a-Ge$_{13}$Pb$_{16}$Se$_{71}$ by ML-r2SCAN+rVV10 (remark: a learned potential made the glass) => density 5.04 g/cm³
amorphous As37Ge24Te39 by ML-r2SCAN+rVV10 (remark: a learned potential made the glass) => density 5.20 g/cm³
amorphous Ti15Te62S23 by ML-r2SCAN+rVV10 (remark: a learned potential made the glass) => density 4.91 g/cm³
a-Si$_{0.47}$Ge$_{0.29}$Ca$_{0.24}$O$_{1.76}$ by ML-r2SCAN+rVV10 (remark: a learned potential made the glass) => density 3.07 g/cm³
a-Sn$_{0.43}$Hf$_{0.42}$Al$_{0.15}$O$_{1.925}$ by ML-r2SCAN+rVV10 (remark: a learned potential made the glass) => density 7.43 g/cm³
a-Zn$_{0.46}$Ge$_{0.41}$Hf$_{0.13}$O$_{1.54}$ by ML-r2SCAN+rVV10 (remark: a learned potential made the glass) => density 5.67 g/cm³
amorphous Ti55Co45 oxide by ML-r2SCAN+rVV10 (remark: a learned potential made the glass) => density 4.51 g/cm³
a-Si$_{0.49}$Ti$_{0.36}$B$_{0.15}$O$_{1.925}$ by ML-r2SCAN+rVV10 (remark: a learned potential made the glass) => density 2.63 g/cm³
a-Ag$_8$As$_{34}$Se$_{58}$ by ML-r2SCAN+rVV10 (remark: a learned potential made the glass) => density 4.87 g/cm³
a-Al$_{0.66}$Zr$_{0.3}$Ti$_{0.04}$O$_{1.67}$ by ML-r2SCAN+rVV10 (remark: a learned potential made the glass) => density 4.03 g/cm³
a-In$_{0.44}$Ga$_{0.35}$Zn$_{0.14}$Sn$_{0.07}$O$_{1.465}$ by ML-r2SCAN+rVV10 (remark: a learned potential made the glass) => density 6.20 g/cm³
amorphous Ti39Te29S32 by ML-r2SCAN+rVV10 (remark: a learned potential made the glass) => density 4.46 g/cm³
Hf$_{63}$Y$_{37}$ metallic glass by ML-r2SCAN+rVV10 (remark: a learned potential made the glass) => density 9.71 g/cm³
a-W$_{0.54}$P$_{0.33}$B$_{0.13}$O$_x$N$_y$ (N/(N+O) = 0.33) by ML-r2SCAN+rVV10 (remark: a learned potential made the glass) => density 5.69 g/cm³
a-Zn$_{0.4}$Ga$_{0.41}$Zr$_{0.19}$O$_{1.395}$ by ML-r2SCAN+rVV10 (remark: a learned potential made the glass) => density 5.34 g/cm³
a-As$_5$Ge$_{21}$In$_{15}$Se$_{59}$ by ML-r2SCAN+rVV10 (remark: a learned potential made the glass) => density 4.85 g/cm³